Estimates for ideal, clean interfaces

ML-r²SCAN+rVV10 predicts that trigonal Ta2C(0001) with a tetragonal TiAl(110) overlayer has a work of separation of 4.36 J/m².
ML-r²SCAN+rVV10 predicts that antifluorite Rh2P(110) with a cubic CoSi2(110) overlayer has a work of separation of 3.78 J/m².
ML-r²SCAN+rVV10 gives cubic SrTiO3(100) with a cubic YPt3(100) overlayer (remark: this method failed a lab check: work of separation) a work of separation of 2.81 J/m².
ML-r²SCAN+rVV10 gives Cu3Au(111) on Ta2O5(111) (B-type pentoxide structure) (remark: this method failed a lab check: a work of adhesion's change between two substrates) a work of separation of 0.85 J/m².
ML-r²SCAN+rVV10 predicts that monoclinic V2O5(001) with a trigonal Ta2C(0001) overlayer (remark: this method failed a lab check: work of separation) has a work of separation of 3.47 J/m².
ML-r²SCAN+rVV10 predicts that hexagonal Ti(0001) with a C15 YPt2(111) overlayer has a work of separation of 4.83 J/m².
ML-r²SCAN+rVV10 predicts that Ir(111) on Si3N4(0001) (β-silicon nitride structure) (remark: this method failed its lab check) has a work of separation of 2.88 J/m².
ML-r²SCAN+rVV10 predicts that cation-ordered rock-salt Li3NbO4(110) with a tetragonal XeF2(101) overlayer has a work of separation of 0.7 J/m².
ML-r²SCAN+rVV10 gives Pmmn Cu3Sn(001) on Pm-3m BaMoO3(110) a work of separation of 0.76 J/m².
ML-r²SCAN+rVV10 predicts that hcp Tl(0001) with a hexagonal AuSn(0001) overlayer has a work of separation of 1.62 J/m².
ML-r²SCAN+rVV10 predicts that P-62m Pd2Ge(11-21) on Fd-3m LiZn(111) has a work of separation of 1.98 J/m².
ML-r²SCAN+rVV10 predicts that cubic ScPd3(100) with a tetragonal YSi2(001) overlayer has a work of separation of 4.54 J/m².
ML-r²SCAN+rVV10 gives β-PbF2(110) with a monoclinic BaBiO3(10-1) overlayer a work of separation of 0.96 J/m².
ML-r²SCAN+rVV10 gives orthorhombic RbO(011) with an orthorhombic Ge2ON2(100) overlayer a work of separation of 1.13 J/m².
ML-r²SCAN+rVV10 gives the Y(0001)/V-terminated V2AlC(0001) (211 MAX structure) interface (remark: this method has passed no lab check, and failed one on pairs that react) a work of separation of 3.2 J/m².
ML-r²SCAN+rVV10 gives Ca(001) on Ga2O3(0001) (corundum structure) (remark: this method failed a lab check: a work of adhesion's change between two substrates) a work of separation of 2.65 J/m².
ML-r²SCAN+rVV10 gives P6/mmm YCo5(10-10) on Cmcm Hf3AlN(001) a work of separation of 4.36 J/m².
ML-r²SCAN+rVV10 predicts that tetragonal Mo3B2(110) with a hexagonal YCu5(11-21) overlayer has a work of separation of 4.03 J/m².
ML-r²SCAN+rVV10 gives cubic SrO(100) with a cubic YMg(100) overlayer (remark: this method failed a lab check: work of separation) a work of separation of 1.65 J/m².
ML-r²SCAN+rVV10 gives tetragonal NbP(001) with a cubic LaSn3(100) overlayer a work of separation of 3.45 J/m².
ML-r²SCAN+rVV10 predicts that cubic TiRu(100) with a tetragonal Mo3B2(110) overlayer has a work of separation of 5.89 J/m².
ML-r²SCAN+rVV10 predicts that Pb(111) on TiSi2(111) (C49 structure) (remark: this method has passed no lab check, and failed one on pairs that react) has a work of separation of 1.14 J/m².
ML-r²SCAN+rVV10 predicts that A15 Nb3Au(100) with a hexagonal Zn(10-10) overlayer has a work of separation of 3.2 J/m².
ML-r²SCAN+rVV10 predicts that hexagonal ScB2(10-11) with a fcc Th(110) overlayer has a work of separation of 2.7 J/m².
ML-r²SCAN+rVV10 gives orthorhombic SiS2(010) with a hexagonal TaS2(0001) overlayer (remark: this method failed a lab check: work of separation) a work of separation of 0.22 J/m².
ML-r²SCAN+rVV10 gives fcc Ag(100) with a tetragonal Nb4O5(101) overlayer a work of separation of 1.37 J/m².
ML-r²SCAN+rVV10 predicts that cubic TiRu(111) with a trigonal HfTe2(0001) overlayer has a work of separation of 1.66 J/m².
ML-r²SCAN+rVV10 gives P63/mmc Sm(0001) on P-4m2 Si3Ge(112) [diamond structure (110)] (remark: this method failed a lab check: work of separation) a work of separation of 2.98 J/m².
ML-r²SCAN+rVV10 predicts that orthorhombic La2TiO5(100) with an α-Pt2Si(112) overlayer (remark: this method failed a lab check: work of separation) has a work of separation of 1.69 J/m².
ML-r²SCAN+rVV10 gives I41md NbAs(001) on I4mm BaSrTi2O6(110) [perovskite (100)] (remark: this method failed a lab check: work of separation) a work of separation of 2.57 J/m².
ML-r²SCAN+rVV10 gives rhombohedral Y2C(0001) with a cubic LaSe(100) overlayer a work of separation of 1.2 J/m².
ML-r²SCAN+rVV10 gives tetragonal HgCdTe2(100) [zincblende (110)] with a trigonal TiTe2(0001) overlayer (remark: this method failed a lab check: work of separation) a work of separation of 0.22 J/m².